ML estimates for possibly hypothetical materials

According to ML-r²SCAN+rVV10, tetragonal Na4(O2)Cl2 (#139) has a bulk modulus B_0 of 35 GPa.

At the ML-DFT (r2SCAN) level, orthorhombic Sb5Pt4 (#65) shows a bulk modulus B_0 of 120 GPa.

According to ML-r²SCAN+rVV10, tetragonal lithium chloride monoammoniate (Li(NH3)Cl) (#140) has a bulk modulus B_0 of 23 GPa.

At the ML-DFT (r2SCAN) level, monoclinic SrRhZn2 (#11) shows a bulk modulus B_0 of 58 GPa.

At the ML-DFT (r2SCAN) level, Ca2Pt2Ag3 (C2/m) shows a bulk modulus B_0 of 82 GPa.

At the ML-r²SCAN+rVV10 level, triclinic C25H31O2Rh (#1) shows a bulk modulus B_0 of 11 GPa.

According to ML-DFT (r2SCAN), K2Ca4USi4O16 (P-1) has a bulk modulus B_0 of 75 GPa.

According to ML-DFT (r2SCAN), tetragonal Sc2Zr4N3 (#136) has a bulk modulus B_0 of 157 GPa.

At the ML-DFT (r2SCAN) level, rhombohedral CdGaPS (#160) shows a bulk modulus B_0 of 72 GPa.

At the ML-DFT (r2SCAN) level, CaSm2O4 (Pnma) shows a bulk modulus B_0 of 110 GPa.

According to ML-DFT (r2SCAN), Ca3LaIr8 (P3m1) has a bulk modulus B_0 of 183 GPa.

According to ML-DFT (r2SCAN), hexagonal EuHgNi (#186) has a bulk modulus B_0 of 59 GPa.

According to ML-DFT (r2SCAN), Mg3GaAl3Zn2 (P-62m) has a bulk modulus B_0 of 67 GPa.

According to ML-DFT (r2SCAN), La3TaNbZnIO14 (P3m1) has a bulk modulus B_0 of 129 GPa.

According to ML-DFT (r2SCAN), monoclinic HoMo2AsO9 (#15) has a bulk modulus B_0 of 53 GPa.

According to ML-DFT (r2SCAN), orthorhombic Mg3Ni2In7 (#65) has a bulk modulus B_0 of 61 GPa.

According to ML-DFT (r2SCAN), monoclinic CaTiPt2 (#10) has a bulk modulus B_0 of 104 GPa.

At the ML-r²SCAN+rVV10 level, trigonal mercury(II) bromide (HgBr2) (#164) shows a bulk modulus B_0 of 19 GPa.

At the ML-r²SCAN+rVV10 level, Zn2In4Bi3 (P-1) shows a bulk modulus B_0 of 45 GPa.

At the ML-r²SCAN+U level, triclinic Sr2MnMoO6 (#1) shows a bulk modulus B_0 of 135 GPa.

At the ML-DFT (r2SCAN) level, trigonal Cs3Ra2Li4Rh3Se10 (#157) shows a bulk modulus B_0 of 32 GPa.

At the ML-r²SCAN+rVV10 level, triclinic Cd(H2SO3)2·H2O (#2) shows a bulk modulus B_0 of 27 GPa.

According to ML-DFT (r2SCAN), triclinic Sr2Pt2CaP (#1) has a bulk modulus B_0 of 57 GPa.

At the ML-r²SCAN+rVV10 level, monoclinic MgMnHgGe2Te6 (#15) shows a bulk modulus B_0 of 36 GPa.